A fitted model's guesses for real and hypothetical materials (not calculations).

* SrSb₅PO₁₂ (C2/m, #12): ML-r2SCAN, quasi-harmonic to first order αV/3 at 300 K (r2SCAN) 11 ×10⁻⁶ K⁻¹
* Ac₃S₄ (Cmmm, #65): ML-r2SCAN+rVV10 average linear thermal expansion coefficient at 300 K 9 ×10⁻⁶ K⁻¹
* MgBe6Cu2Se5S3 (P-1): ML-r2SCAN+rVV10 average linear thermal expansion coefficient at 300 K 9 ×10⁻⁶ K⁻¹
* GdSbO4 (C2/c): ML-r2SCAN, quasi-harmonic to first order αV/3 at 300 K (r2SCAN) 8 ×10⁻⁶ K⁻¹
* Al₄Zr₃ (Immm, #71): ML-r2SCAN average linear thermal expansion coefficient at 300 K 9 ×10⁻⁶ K⁻¹
* ZnFe3Hg2 (I41/amd): ML-r2SCAN, quasi-harmonic to first order αV/3 at 300 K (r2SCAN) 18 ×10⁻⁶ K⁻¹
* Mg₂Y₂BaC₃ (P1̄, #2): ML-r2SCAN, quasi-harmonic to first order αV/3 at 300 K (r2SCAN) 12 ×10⁻⁶ K⁻¹
* CoSrN₃ (Cmcm, #63): ML-r2SCAN average linear thermal expansion coefficient at 300 K 12 ×10⁻⁶ K⁻¹
* Hf4Zn3CuO12 (Pmna): ML-r2SCAN average linear thermal expansion coefficient at 300 K 5 ×10⁻⁶ K⁻¹
* TaTi₃N₄ (Pm3̄m, #221): ML-r2SCAN average linear thermal expansion coefficient at 300 K 8 ×10⁻⁶ K⁻¹
* Hg4SeS3 (C2): ML-r2SCAN+rVV10, quasi-harmonic to first order αV/3 at 300 K (r2SCAN) 13 ×10⁻⁶ K⁻¹
* SnMnFe₂ (Fm3̄m, #225): ML-r2SCAN average linear thermal expansion coefficient at 300 K 16 ×10⁻⁶ K⁻¹
* Y₂SiO₅ (P2₁/c, #14): ML-r2SCAN, quasi-harmonic to first order αV/3 at 300 K (r2SCAN) 7 ×10⁻⁶ K⁻¹
* OsCo₃Pu₂ (P3̄1m, #162): ML-r2SCAN, quasi-harmonic to first order αV/3 at 300 K (r2SCAN) 11 ×10⁻⁶ K⁻¹
* CoAs₂S₄ (Fd3̄m, #227): ML-r2SCAN average linear thermal expansion coefficient at 300 K 14 ×10⁻⁶ K⁻¹
* Zr₃Ca₂O₈ (R3̄m, #166): ML-r2SCAN, quasi-harmonic to first order αV/3 at 300 K (r2SCAN) 8 ×10⁻⁶ K⁻¹
* Ag₅Cu₃ (P4mm, #99): ML-r2SCAN average linear thermal expansion coefficient at 300 K 19 ×10⁻⁶ K⁻¹
* Ga₃BaNaN₄ (P2/m, #10): ML-r2SCAN, quasi-harmonic to first order αV/3 at 300 K (r2SCAN) 10 ×10⁻⁶ K⁻¹
* YSi₂ (P6/mmm, #191): ML-r2SCAN average linear thermal expansion coefficient at 300 K 20 ×10⁻⁶ K⁻¹
* ZnCu₂Y (Fm3̄m, #225): ML-r2SCAN, quasi-harmonic to first order αV/3 at 300 K (r2SCAN) 20 ×10⁻⁶ K⁻¹
* Cu₂Cr₄O (Fd3̄m, #227): ML-r2SCAN average linear thermal expansion coefficient at 300 K 13 ×10⁻⁶ K⁻¹
* YIn₂Ge₃W₄ (P4/nmm, #129): ML-r2SCAN, quasi-harmonic to first order αV/3 at 300 K (r2SCAN) 9 ×10⁻⁶ K⁻¹
* V₂NiO₅ (Pma2, #28): ML-r2SCAN+U average linear thermal expansion coefficient at 300 K 7 ×10⁻⁶ K⁻¹
* Al₅Lu₂GdO₁₂ (I4₁22, #98): ML-r2SCAN+rVV10, quasi-harmonic to first order αV/3 at 300 K (r2SCAN) 6 ×10⁻⁶ K⁻¹